Predictions of a model fitted to DFT for materials that may not exist

We ran ML-r²SCAN on the (02-21) face of Ni16MgY2 in #160 and found that its surface energy is 2.08 J/m².
We ran ML-HSE on a neutral vacancy on the sulfur sublattice (V_S) in HgCu2PS4 in #31 (S-rich limit) and found that its formation energy is 1.45 eV.
When the Mo host with Se solute at T = 550 K is calculated with ML-r²SCAN, the free energy of segregation to grain boundaries is -1.49 eV.
When C6H6CdN4O4 in #2 is calculated with ML-r²SCAN (remark: without LO-TO splitting), the highest zone-center phonon frequency is 3342 cm⁻¹.
We ran ML-r²SCAN on CaCuPt2O6 in Cmmm and found that its shear modulus is 64 GPa.
When Cs3Al3ZnHg2Se9 in C2/c is calculated with ML-HSE, the estimated band gap is 2.68 eV.
We ran an ML model of a dielectric-dependent hybrid + SOC on the BaHf0.25Sn0.75O3/BaSnO3 heterojunction grown on PrScO3(001) (remark: this method failed a lab check) and found that its hole barrier from the first layer into the second is 0.04 eV.
When the (010) face of AlLaI6 in #2 is calculated with ML-r²SCAN, the ionization potential is 6.75 eV.
We ran ML-r²SCAN on a-Zr0.79Al0.13Si0.08O0.774N0.774 (remark: a learned potential made the glass) and found that its static dielectric constant is 25.4.
We ran ML-r2SCAN+rVV10 on Ca21Sn8Se14S15 in P-6 and found that its bulk modulus is 52 GPa.
We ran ML-HSE on a bismuth-on-phosphorus antisite defect (Bi_P) in BiP (bismuth monophosphide) in #216 (remark: further charges may be stable) and found that its transition level above valence band (0/-1) is 0.70 eV.
We ran ML-r²SCAN on the (0001) face of Mg2IBr3 in #164 and found that its surface energy is 0.03 J/m².
We ran ML-HSE06 + SOC on the In0.75Ga0.25As/InAs0.75P0.25 heterojunction grown on InP(001) (remark: this method failed a lab check) and found that its hole barrier from the first layer into the second is 0.05 eV.
We ran ML-r²SCAN on the Rh host with Be solute at T = 450 K and found that its free energy of segregation to grain boundaries is -0.60 eV.
When a vacancy on the rubidium sublattice (V_Rb) in Rh3Rb2S4 in #69 (in the growth limit that most favours this defect) is calculated with ML-r2SCAN+rVV10 with HSE06 band edges (remark: further charges may be stable), the formation energy with Fermi level in mid gap is 0.38 eV.
We ran ML-r²SCAN on Sn2Ru2BaB in #123 and found that its formation energy is -0.42 eV per atom.
When a neutral vacancy on the sulfur sublattice (V_S) in ZrHf3C2S2 in #156 (S-rich limit) is calculated with ML-r2SCAN+rVV10, the formation energy is 4.39 eV.
We ran ML-r²SCAN on the a-SiO2/a-HfO2 interface with Dy–Sn oxide interlayer (cation ratio 75:25) (remark: a learned potential made the glass; this method failed a lab check; the HfO2 is largely crystalline) and found that its threshold shift is -0.311 V.
We ran ML-r²SCAN on Ti2Zn3Si3GePt in #115 and found that its formation energy is -0.38 eV per atom.
We ran ML-r²SCAN on a-Co73Fe11Ir8Te8 (remark: a learned potential made the glass) and found that its formation energy is 0.09 eV/atom.
We ran ML-r²SCAN on the Rh host with Na solute at T = 750 K and found that its free energy of segregation to grain boundaries is -0.73 eV.
When C8H15CrN4O8P2 in #2 is calculated with ML-r2SCAN+rVV10, the hole mass is 21.2 m_e.
We ran ML-r²SCAN on SnMg2Sr2Si in #99 and found that its bulk modulus is 41.3 GPa.
We ran ML-r²SCAN on amorphous 26.6Y2O3·38SiO2·35.4MgO (remark: a learned potential made the glass) and found that its formation energy is -3.32 eV/atom.
When AlGe4Au2S8 in #9 is calculated with ML-r²SCAN, the shear modulus is 14.0 GPa.
When F-43m GaSb(110) on P41212 TeO2(110) is calculated with ML-r2SCAN+rVV10 with HSE06 band edges, the valence offset (film less substrate) is 2.37 eV.
When CaSr3Mn4O12 in Pnn2 is calculated with ML-r²SCAN (remark: without LO-TO splitting), the highest zone-center phonon frequency is 775 cm⁻¹.
When ScTl3Sb2Se6 in #12 is calculated with ML-r2SCAN+rVV10, the hole mass is 0.300 m_e.
When VMnTlO4 in #4 is calculated with ML-r²SCAN, the static dielectric constant is 16.1.
When double-layer HfSiTe4 is calculated with ML-r2SCAN+rVV10 (remark: this method failed a lab check), the work of separation is 0.336 J/m².
We ran ML-r²SCAN on Sc5O2 in #15 and found that its shear modulus is 49 GPa.
When Hf2Ac2BaSi4O16 in #2 is calculated with ML-HSE, the estimated band gap is 6.66 eV.